Estimates, from a fitted model

# ML-estimated high-frequency dielectric constant; ML-estimated mean atomic volume [Å³]; ML-estimated incompressibility [GPa]
NdSbO4 is 3.91 13.5 145
La4Cd2CuAs2S6 is 8.4 24 63
Al0.6In0.4N is 4.86 12.2 173
La0.09Y2.91Ni0.5SiS7 is 6.1 20 71
Er2MgI6Cl2 is 3.95 36 16.9
Al0.73Ga0.27N is 4.37 10.7 205
Pd2I3Cl is 6.5 31 16.2
Y0.02Bi0.98B3O6 is 3.11 11.3 37.2
Si3Pd2Se6S4 is 7.5 23 24.8
Sr2Cu(ClS)2 is 4.81 23 47.3
GdSi6S8 is 7.2 22 43.2
SnCl4 is 2.90 32 8.1
CsDyCdO3 is 3.88 17.5 81
In1.99Pd0.01Se3 is 6.8 28 30.7
GaMnAsO is 8.6 16.2 71
Na2Bi2Ti3O10 is 5.3 12.4 96
Cd2Nb2Se7 (Fd-3m) is 11.5 24 56
Ca7FeO12 is 3.85 13.2 108
AgH is 7.6 11.3 55
Eu2Fe6SnMo9S28 is 12.1 18.7 70
MgSnO3 is 3.40 11.1 163
HoCO3 is 3.31 11.6 119
Hf0.8Ti0.2O2 is 4.66 11.3 180
Tl2GeS3 is 6.7 27 20.7
VO5 is 3.85 14.1 18.8
Ca3InAg12Sb6P is 13.8 22 61
Ge(In3O5)4 is 4.03 12.7 171
BaPr2MnSe5 is 7.6 27 51
Co2SSe2 is 15.9 15.9 96
Ba3Sb2S6 is 5.8 29 31.1
YN5O14 is 2.61 13.5 18.7
Bi2S1.2Se1.8 (Pnma) is 16.4 27 37.9